formula, symmetry, system, functional, result
SrCrF4, #140, evaluated at temperature T = 300 K, ML-r2SCAN+U, isotope-pure lattice thermal conductivity (LTC) 3.8 W/(m·K)
CaZn6HgTe8, #43, evaluated at temperature T = 300 K, ML-r2SCAN+rVV10, isotope-pure lattice thermal conductivity (LTC) 1.19 W/(m·K)
Pb2V3O9, #1, evaluated at temperature T = 300 K, ML-r2SCAN+U, isotope-pure lattice thermal conductivity (LTC) 1.52 W/(m·K)
Hg2Te3F, #5, -, ML-r2SCAN, "Tr(κL)/3 of the isotopically pure material at 300 K (BTE, r2SCAN functional) 0.54 W/(m·K)"